Values estimated by a neural network for possibly hypothetical materials

ML-r2SCAN run on MgZr8Ga4Cu7Ni2 (Cm, no. 8) finished: theoretical density = 7.33 g/cm^3